Predictions of a model fitted to DFT for real and hypothetical materials (not simulated directly).

formula	functional	remark	W_sep [J/m^2]
P6/mmm YSi2(10-10) on Pnma NiSi(111)	ML-r²SCAN+rVV10	this method failed a lab check	2.9